Learned estimates of DFT results (not first-principles results)

Calculations on In₆Te₃Se₁₀S₅ (No. 5) with ML-r2SCAN and r2SCAN+rVV10 yield an electronic permittivity of 8.2.